Surrogate-model predictions for real and hypothetical materials (not simulated directly):

| Compound | Method | Remark | Result |
|---|---|---|---|
| interface of CdMgSe (Cd fraction 0.125) with InAs grown on AlAs0.25Sb0.75(001) | ML-HSE06 + SOC | this method failed a lab check | valence band discontinuity ΔEv (positive if higher in Cd0.125Mg0.875Se) -1.59 eV |
| interface of In0.25Al0.5625Ga0.1875As with InGaP (In fraction 0.5) grown on GaAs(001) | ML-HSE06 + SOC | this method failed a lab check | valence band discontinuity ΔEv (positive if higher in In0.25Al0.5625Ga0.1875As) 0.27 eV |
| interface of SiSn (Sn fraction 0.0625) with CdMgS (Cd fraction 0.125) grown on GaAs(110) | ML-HSE06 + SOC | this method failed a lab check | valence band discontinuity ΔEv (positive if higher in Si0.9375Sn0.0625) 2.33 eV |
| interface of InAlP (In fraction 0.0625) with InGaP (In fraction 0.25) grown on Al0.8125Ga0.1875As(001) | ML-HSE06 + SOC | this method failed a lab check | valence band discontinuity ΔEv (positive if higher in In0.0625Al0.9375P) -0.47 eV |
| interface of InAsSb (Sb fraction 0.0625) with MgSeTe (Te fraction 0.0625) grown on InP(001) | ML-HSE06 + SOC | this method failed a lab check | valence band discontinuity ΔEv (positive if higher in InAs0.9375Sb0.0625) 1.69 eV |
| Al0.4375Ga0.5625P0.8125Sb0.1875/GaP on GaP(001) | ML-HSE06 + SOC | this method failed a lab check | valence band discontinuity ΔEv (positive if higher in Al0.4375Ga0.5625P0.8125Sb0.1875) 0.43 eV |
| Al0.875Ga0.125As/Al0.1875Ga0.8125As0.75P0.25 on GaAs(110) | ML-HSE06 + SOC | this method failed a lab check | valence band discontinuity ΔEv (positive if higher in Al0.875Ga0.125As) -0.31 eV |
| interface of InGaAs (In fraction 0.5625) with In0.3125Al0.375Ga0.3125P grown on GaAs(001) | ML-HSE06 + SOC | this method failed a lab check | valence band discontinuity ΔEv (positive if higher in In0.5625Ga0.4375As) 0.82 eV |
| interface of MgSSe (Se fraction 0.8125) with CdTe grown on CdTe(001) | ML-HSE06 + SOC | this method failed a lab check | valence band discontinuity ΔEv (positive if higher in MgS0.1875Se0.8125) -1.23 eV |
| interface of MgZnO (Mg fraction 0.3125) with In0.1875Al0.5Ga0.3125N grown on ZnO(0001) | ML-HSE06 + SOC | this method failed a lab check | valence band discontinuity ΔEv (positive if higher in Mg0.3125Zn0.6875O) -0.08 eV |
| interface of In0.0625Ga0.9375As0.625Sb0.375 with InAlAs (In fraction 0.25) grown on GaAs(001) | ML-HSE06 + SOC | this method failed a lab check | valence band discontinuity ΔEv (positive if higher in In0.0625Ga0.9375As0.625Sb0.375) 0.91 eV |
| interface of AlAsSb (Sb fraction 0.75) with In0.8125Al0.1875As0.6875P0.3125 grown on GaSb(001) | ML-HSE06 + SOC | this method failed a lab check | valence band discontinuity ΔEv (positive if higher in AlAs0.25Sb0.75) 0.20 eV |